Estimates, from a fitted model

compound | ML-estimated shear modulus [GPa]
Zn2Bi0.01Sn0.475Si0.49Ge0.025, 35.7
GaSe3Y, 21.6
Ce-Mn-Pt compound CeMnPt4 (F-43m), 63
Zn2SiS4, 28.1
F8GaLi2Na3, 23.8
Mn0.01B2V0.99, 237
Ti4C2O3, 126
vanadium germanide (VGe2), 107
Mn0.8Mg0.2Sb2O4, 22.6
Ho2BaAl2O7, 96
zinc titanium platinum antimonide (ZnTiPt2Sb2), 46.2
Sr(FeN)2, 60
Si2SnN2O2, 56
ZrNNb, 95
Ca2.99Mg0.01In1.95Al0.05Ti3O12, 80
Pt-V-Al compound Pt1.4V0.6Al20.2, 48.6